Rough figures, taken from calculations and perturbed at random.

Next is Sr on Hf's site next to interstitial Cu in monoclinic HfO2 (P21/c), where approximate PBE0 puts the association energy ((Sr_Hf–Cu_i)⁻ from Sr_Hf²⁻ + Cu_i⁺, positive if bound) at about 0.6 eV.
The value we adopt for the approximate PBE0 association energy ((La_Zr–Y_Zr)⁺ from La_Zr⁺ + Y_Zr⁰, positive if bound) of a lanthanum-for-zirconium substitution next to an yttrium-for-zirconium substitution in zircon (ZrSiO4) (remark: a lower state of La_Zr–Y_Zr(+1) may be missing) is about -0.02 eV.
For the association energy ((Cl_C–V_C)³⁺ from Cl_C³⁺ + V_C⁰, positive if bound) for a chlorine-for-carbon substitution next to the carbon vacancy in 4H-SiC, the approximate HSE value is about 1.76 eV.
The approximate r²SCAN functional places the association energy ((F_N–H_i)⁺ from F_N⁰ + H_i⁺, positive if bound) for a fluorine-for-nitrogen substitution next to a hydrogen interstitial in α-GaN at 2.26 eV.
Q: What is the approximate HSE association energy (Fermi energy at the valence band edge, positive if bound) for Mg on Ga's site next to interstitial Be in wurtzite GaN (P63mc)? A: 1.03 eV.
The entry for a phosphorus-for-silicon substitution next to antisite silicon on the hafnium sublattice in HfSiO4 (I4_1/amd) records the approximate HSE association energy ((P_Si–Si_Hf)⁰ from P_Si⁺ + Si_Hf⁻, positive if bound) as 0.6 eV.
The approximate r²SCAN number for the association energy ((Ba_Hf–Cu_i)⁻ from Ba_Hf²⁻ + Cu_i⁺, positive if bound) of a barium-for-hafnium substitution next to a copper interstitial in monoclinic HfO2 is about 0.78 eV.
In this work, the association energy (Fermi energy at mid-gap, positive if bound) for an oxygen-for-carbon substitution next to a hydrogen interstitial in 4H-SiC at the approximate HSE level is about 1.47 eV.
In the case of a zinc-for-aluminum substitution next to a zirconium-for-aluminum substitution in sapphire (Al2O3) (remark: Zn_Al–Zr_Al(-3) has rearranged away from the named sites; some electrons of Zn_Al–Zr_Al(-3) may be the host's own), the association energy ((Zn_Al–Zr_Al)³⁻ from Zn_Al⁻ + Zr_Al⁻ + e⁻, positive if bound) from approximate HSE is 0.19 eV.
The approximate r²SCAN data give the association energy ((C_Si–C_Si)⁺ from C_Si⁰ + C_Si⁺, positive if bound) for C on Si's site next to C on Si's site in beta-Si3N4 (P63/m) as about 0.48 eV.
Approximate HSE predicts the association energy (Fermi energy at mid-gap, positive if bound) for a fluorine-for-oxygen substitution next to an indium-for-hafnium substitution in m-HfO2 to be about 0.31 eV.
We consider Al on Ge's site next to Si on Ge's site in diamond-cubic Ge (Fd-3m), for which the approximate r²SCAN association energy ((Al_Ge–Si_Ge)⁻ from Al_Ge⁻ + Si_Ge⁰, positive if bound) is about -0.04 eV.
The value we adopt for the approximate HSE association energy ((Zn_Ga–V_Ga)²⁺ from Zn_Ga⁺ + V_Ga⁺, positive if bound) of Zn on Ga's site next to a vacancy of Ga in beta-Ga2O3 (C2/m) (remark: Zn_Ga–v_Ga(+2) can rearrange into a lower defect; the host may rearrange around Zn_Ga–v_Ga(+2); Zn_Ga–v_Ga can rearrange into a lower defect; v_Ga(+1) can rearrange into a lower defect; the host may rearrange around v_Ga(+1); v_Ga can rearrange into a lower defect) is 0.79 eV.
The approximate HSE prediction for the association energy ((B_Si–V_Si)⁴⁻ from B_Si⁻ + V_Si³⁻, positive if bound) of a boron-for-silicon substitution next to the silicon vacancy in 4H-SiC (P6_3mc) (remark: B_Si–v_Si(-4) may not be converged; B_Si–v_Si can rearrange into a lower defect; v_Si can rearrange into a lower defect) is -0.7 eV.
With approximate HSE, the association energy ((Si_Al–V_O)⁺ from Si_Al⁺ + V_O⁰, positive if bound) for a silicon-for-aluminum substitution next to the oxygen vacancy in α-Al2O3 (remark: Si_Al–v_O can rearrange into a lower defect) is about 0.1 eV.
For La on Hf's site next to interstitial Cu in monoclinic HfO2 (P21/c), approximate HSE gives the association energy (Fermi energy at mid-gap, positive if bound) as 0.3 eV.
Turning to an oxygen-for-nitrogen substitution next to an yttrium-for-aluminum substitution in 2H-AlN, the approximate HSE association energy ((O_N–Y_Al)⁻ from O_N⁻ + Y_Al⁰, positive if bound) amounts to about 0.86 eV.
